A fitted model's guesses for known or invented materials:

Formula  Theory  Remark  Electron barrier [eV]
ML PdS$_2$/Nb(110)  ML-r2SCAN+rVV10 with HSE06 band edges  this method failed a lab check  1.3
monolayer PtTe2 on Ti(10-11)  ML-r2SCAN+rVV10 with HSE06 band edges  this method failed a lab check  1.2
ML HfSe$_2$/HfSiS  ML-r2SCAN+rVV10 with HSE06 band edges  this method failed a lab check  0.2
ML ZrSe$_2$/Nb(110)  ML-r2SCAN+rVV10 with HSE06 band edges  this method failed a lab check  0.3